Rough figures, taken from calculations and perturbed at random.

Our approximate r²SCAN estimate of the free energy of grain boundary segregation for Mg in Ru at 550 K is -0.5 eV.
In this work, the energy barrier for migration within the (0 0 1) plane for Au interstitial migration in wurtzite gallium(III) nitride (1+ charge state) at the approximate HSE06 level is about 1.1 eV.
In this work, the three-dimensional diffusion barrier (upper limit) for Ag interstitial migration in wurtzite beryllia (neutral charge state, unpaired electrons: 1) at the approximate r²SCAN level is 1.7 eV.
With exchange and correlation described by approximate r2SCAN+rVV10, the work of separation W_sep for tetragonal Ni3P(101) on tetragonal TeO2(101) (remark: this method failed a lab check: work of separation) is about 1.10 J/m².
Going by approximate HSE06, the energy barrier for migration within the (0 0 1) plane for v_C-mediated B_C diffusion in 4H-silicon carbide (1- charge state) should be 3.9 eV.
At the approximate r²SCAN level, the E_seg (from bulk Si) for Si0.75Ge0.25 on (001) Si with Sn substitution for either Ge or Si at the interface (1.69×10¹⁴ atoms/cm²) (remark: the alloy is an ordered stand-in) is about -0.1 eV.
In this work, the Φ_Bn shift for the In-for-Si substitution in layer 2 of a-Ti0.50Si0.50/Si interface sample 23 (site 2, NN: 1 Ti + 4 Si) at the approximate r2SCAN (VASP, relaxed, spin orbit: False) level is about 0.04 eV.
Q: What is the approximate r²SCAN metastable (-1/-2) thermodynamic transition level above the valence band edge for Al_Hf–Ba_Hf in monoclinic hafnium dioxide (remark: the host may rearrange around Al_Hf–Ba_Hf(-1))? A: 1.36 eV.
Here the E(Ga site, bulk In0.5Ga0.5P) − E(main interface site) for boron sitting on gallium or indium sites where the In0.5Ga0.5P layer meets the underlying GaAs(001) (1.56×10¹⁴ atoms/cm²) is given by approximate r²SCAN as about 0.1 eV.
Within the approximate HSE06 approximation, the association energy (neutral defects, isolated defects minus complex) for a vacancy of Mg next to interstitial H in MgO (Fm-3m) takes the value 7.3 eV.
In approximate HSE06, the metastable (+4/+3) thermodynamic transition level below the conduction band edge associated with La_Hf–N_O in o-hafnium dioxide (Pca2_1) (remark: La_Hf–N_O(+4) has rearranged away from the named sites; La_Hf–N_O(+4) may not be converged) is about 4.85 eV.
In approximate r2SCAN+rVV10 with HSE06 band edges, the valence band offset E_v(BiClTe) − E_v(LaOCl) associated with 1L-LaOCl/1L-BiClTe (remark: this method failed a lab check: barrier for holes) is 2.01 eV.
In the approximate r2SCAN (VASP, relaxed, k points: 4) description of Ga for Si in plane 2 (site 2, with 1 Ti and 4 Si as neighbours) at a contact of amorphous Ti0.50Si0.50 on Si, sample 7, the Φ_Bn shift is 0.14 eV.
